Task: estimate the ML-r2SCANh result for tetragonal BeAl2SiP4 (I-4).
Answer: electronic contribution to the dielectric constant 7.78